## amorphous Si26.8Ge8.5B5.3O21.4N38
ML-r2SCAN+rVV10 results
remark: a learned potential made the glass
formation energy: -1.4 eV/atom

## amorphous yttrium-silicon (53 at.% Y and 47 at.% Si, mass density 2.343 g cm⁻³)
ML-r2SCAN+rVV10 results
remark: a learned potential made the glass
formation energy: -0.5 eV/atom

## amorphous Al22.8P10.2Ta2.1O64.9
ML-r2SCAN+rVV10 results
remark: a learned potential made the glass
formation energy: -3.0 eV/atom

## amorphous Si31.9Sr5.2O51N12
ML-r2SCAN+rVV10 results
remark: a learned potential made the glass
formation energy: -2.6 eV/atom

## amorphous B36.8Al3.2O60
ML-r2SCAN+rVV10 results
remark: a learned potential made the glass
formation energy: -2.6 eV/atom

## amorphous Al53Mo28N13Fe6
ML-DFT (r2SCAN) results
remark: a learned potential made the glass
formation energy: -0.2 eV/atom

## amorphous In14.6Lu12.2Ga9.4Sn3.1O60.6
ML-r2SCAN+rVV10 results
remark: a learned potential made the glass
formation energy: -2.4 eV/atom

## amorphous iron-nickel-cobalt (59 at.% Fe, 33 at.% Ni and 8 at.% Co)
ML-DFT (r2SCAN) results
remark: a learned potential made the glass
formation energy: 0.1 eV/atom

## amorphous indium-germanium-silicon-selenium (16 at.% In, 15 at.% Ge, 21 at.% Si and 48 at.% Se)
ML-r2SCAN+rVV10 results
remark: a learned potential made the glass
formation energy: -0.3 eV/atom

## amorphous iron-titanium-phosphorus (54 at.% Fe, 40 at.% Ti and 6 at.% P)
ML-DFT (r2SCAN) results
remark: a learned potential made the glass
formation energy: -0.1 eV/atom

## amorphous Si14.3Zr11.7Ge7.3O66.7
ML-r2SCAN+rVV10 results
remark: a learned potential made the glass
formation energy: -2.9 eV/atom

## amorphous In21.6Zn12.9Sn5.4Lu1.7O58.5
ML-r2SCAN+rVV10 results
remark: a learned potential made the glass
formation energy: -1.8 eV/atom